Predictions of a model fitted to DFT for known or invented materials.

KInSn4P2O8 (space group P1, No. 1) by ML-r²SCAN+U (remark: without LO-TO splitting) → highest zone-center phonon 1015 cm-1
Y4V2Zn4Mo2O21 (space group C2, No. 5) by ML-r2SCAN meta-GGA (remark: without LO-TO splitting) → highest zone-center phonon 921 cm-1
Na6Li3NbV4S16 (space group Fddd, No. 70) by ML-r²SCAN+rVV10 (remark: without LO-TO splitting) → highest zone-center phonon 522 cm-1
RaCuInF7 (space group C2/c, No. 15) by ML-r2SCAN meta-GGA (remark: without LO-TO splitting) → highest zone-center phonon 534 cm-1
Sr4HfGe3O12 (space group Im-3m, No. 229) by ML-r2SCAN meta-GGA (remark: without LO-TO splitting) → highest zone-center phonon 824 cm-1
MgFeRhO4 (space group P4122) by ML-r²SCAN+U (remark: without LO-TO splitting) → highest zone-center phonon 670 cm-1
MnInAg3GeS6 (space group P1, No. 1) by ML-r²SCAN+U (remark: without LO-TO splitting) → highest zone-center phonon 372 cm-1
InSbTe2 (space group P4/mmm, No. 123) by ML-r2SCAN meta-GGA (remark: without LO-TO splitting) → highest zone-center phonon 116 cm-1
MnSO3 (space group Pnma, No. 62) by ML-r2SCAN meta-GGA (remark: without LO-TO splitting) → highest zone-center phonon 1026 cm-1
H16PbC16N4Cl8 (space group P-4b2, No. 117) by ML-r²SCAN+rVV10 (remark: without LO-TO splitting) → highest zone-center phonon 3521 cm-1
Al2SeS (space group P-3m1, No. 164) by ML-r²SCAN+rVV10 (remark: without LO-TO splitting) → highest zone-center phonon 485 cm-1
Co2TiSe4 (space group C2/m, No. 12) by ML-r2SCAN meta-GGA (remark: without LO-TO splitting) → highest zone-center phonon 273 cm-1